Properties predicted by machine learning for known or invented materials:

crystal & symmetry & system & functional & remark & result \\
\hline
AlxGa1−xAs (x = 0.5625)/InxAl1−xAs (x = 0.1875) heterostructure (substrate: In0.5Ga0.5P(001)) & - & - & ML-HSE06 + SOC & this method failed a lab check & electron barrier from the first layer into the second -0.18 eV \\
Ca3O12Ti3Y2 & Ia-3d, no. 230 & - & ML-HSE06 hybrid DFT & - & estimated band gap 5.66 eV \\
glassy Ti78Al22 & - & - & ML-r2SCAN meta-GGA & a learned potential made the glass; the modulus is about 15% above a fully relaxed glass's & Young's modulus 107 GPa \\
Gd2Li8O9Ti & Cm, no. 8 & - & ML-r2SCAN meta-GGA & - & hole mass 3.6 m_e \\
α-elemental tantalum & - & dilute Al impurity & ML-r2SCAN meta-GGA & - & heat of solution from its element -0.41 eV \\
hexagonal molybdenum diselenide (0001) covered by tetragonal iridium oxide (101) & - & - & ML-r2SCAN+rVV10 & this method failed a lab check & work of separation 0.54 J/m² \\
AgCo deposited on a-Al2O3 & - & - & ML-r2SCAN meta-GGA & a learned potential made the glass; this method failed a lab check & effective work function 4.11 eV \\
TaRe deposited on a-HfO2 & - & - & ML-r2SCAN meta-GGA & a learned potential made the glass; this method failed a lab check & effective work function 3.83 eV \\
Te45Zr40In15 glass & - & - & ML-r2SCAN meta-GGA & a learned potential made the glass & static dielectric constant 22.3 \\
Sr3MoTe5 & Amm2 & - & ML-r2SCAN meta-GGA & - & energy of formation -1.28 eV/atom \\
Y2O3-GeO2 glass (45 mol% GeO2, balance Y2O3) & - & - & ML-r2SCAN meta-GGA & a learned potential made the glass & static dielectric constant 15.6 \\
SbTa3S6 & P6322 & (0001) surface & ML-RPBE & - & adsorption energy of S by RPBE 0.22 eV \\